Machine-learning estimates, not calculations

When oxygen-site sulfur complexed with tin-site titanium in rutile tin dioxide (space group P4_2/mnm) is calculated with ML-predicted HSE06 (remark: shallow levels aren't counted), the E_CBM - E(+2/0) is 1.32 eV.

We ran surrogate HSE06 on Na on Hf's site next to P on O's site in monoclinic HfO2 (space group P21/c) (remark: shallow levels aren't counted) and found that its E(+6/+4) - E_VBM is 0.87 eV.

When migration of the nickel interstitial in zincblende zinc sulphide (doubly positive) is calculated with estimated HSE06, the migration barrier is 0.73 eV.

We ran estimated HSE06 on zirconium-site tungsten complexed with nitrogen at an interstitial site in monoclinic zirconium dioxide (remark: shallow levels aren't counted) and found that its E(+1/0) - E_VBM is 2.95 eV.

We ran ML-estimated HSE06 on F on As's site next to Hf on In's site in CuAu-I ordered InGaAs2 (space group P-4m2) (an ordered alloy) and found that its binding energy Eb (positive means attraction) for neutral pair from neutral constituents is 0.51 eV.

When zirconium-site magnesium complexed with hafnium-site sodium in ordered Hf0.5Zr0.5O2 (space group Pc) (ordered alloy structure) is calculated with estimated HSE06 (remark: shallow levels aren't counted), the E(−3/−5) - E_VBM is 2.1 eV.

We ran ML-HSE06 on gallium-site silver complexed with a nitrogen vacancy in wurtzite gallium nitride (remark: shallow levels aren't counted) and found that its E(+2/+1) - E_VBM is 0.09 eV.

When migration of the cobalt interstitial in cuprite copper(I) oxide (triply positive) is calculated with ML-predicted HSE06, the migration barrier is 0.92 eV.

We ran surrogate HSE06 on Se on O's site next to interstitial Cl in rutile GeO2 (space group P42/mnm) (remark: shallow levels aren't counted) and found that its E(+1/−1) - E_VBM is 3.04 eV.

We ran ML-estimated HSE06 on gallium-site calcium complexed with gallium-site nickel in beta-gallium(III) oxide (space group C2/m) and found that its binding energy Eb (positive means attraction) for neutral pair from neutral constituents is 0.95 eV.

When boron-site beryllium complexed with boron-site yttrium in h-boron nitride (space group P6_3/mmc) is calculated with surrogate HSE06 (remark: shallow levels aren't counted), the E(0/−1) - E_VBM is 2.31 eV.

We ran ML-HSE06 on copper at an interstitial site complexed with fluorine at an interstitial site in zincblende Si0.5Ge0.5 (space group F-43m) (ordered alloy structure) and found that its binding energy Eb (positive means attraction) for Cu_{i}⁺¹ + F_{i}⁺¹ ⇌ (Cu_{i}-F_{i})⁺² is -0.06 eV.

We ran estimated HSE06 on migration of the nickel interstitial in bixbyite indium(III) oxide (singly positive) and found that its migration barrier is 0.62 eV.

We ran ML-estimated HSE06 on selenium-site sulfur complexed with a selenium vacancy in 2H-tungsten diselenide (space group P6_3/mmc) and found that its binding energy Eb (positive means attraction) for EF at the VBM is 0.02 eV.

We ran ML-predicted HSE06 on strontium-site rhenium complexed with sodium at an interstitial site in tetragonal STO and found that its binding energy Eb (positive means attraction) for neutral pair from neutral constituents is 0.21 eV.

When iron at an interstitial site complexed with iron at an interstitial site in diamond cubic silicon is calculated with estimated HSE06 (remark: shallow levels aren't counted), the E(+2/+1) - E_VBM is 0.39 eV.